Estimates from a network trained on simulations for possibly hypothetical materials.

When Ba$_{3}$SrMgSnO$_{9}$ [No. 75] is calculated with ML-r2SCAN and HSE06, the electronic permittivity is 3.64.
We ran ML-r²SCAN on BiTaO4 [Imm2] and found that its electronic permittivity by r2SCAN is 5.47.
When Cs$_{10}$Au$_{2}$HfPb$_{5}$Sn$_{3}$S$_{4}$ [No. 1] is calculated with ML-r²SCAN, the electronic permittivity by r2SCAN is 6.03.
We ran ML-r²SCAN on ZnSiNP [Cc] and found that its electronic permittivity is 7.23.
When CeSe₆Br₂ [P-1] is calculated with ML-r2SCAN and r2SCAN+rVV10, the electronic permittivity is 7.03.
When Cu2ScAlO4 [P63/mmc] is calculated with ML-HSE06, the electronic permittivity is 4.60.
When BeIn$_{3}$AsSe$_{4}$ [No. 160] is calculated with ML-r²SCAN, the electronic permittivity by r2SCAN is 7.15.
When YAgSeS [No. 4] is calculated with ML-HSE06, the electronic permittivity is 6.95.